Approximate values from a learned model for real and hypothetical materials

With ML-r²SCAN+rVV10 shifted to the HSE06 gap, we obtain for C12H6MnN2O4 [C2/c] an optical anisotropy Δn in the long-wavelength limit of 0.40. Calculations on C19H16Ga4O [P-1] with ML-r²SCAN+rVV10 shifted to the HSE06 gap yield an optical anisotropy Δn in the long-wavelength limit of 0.217.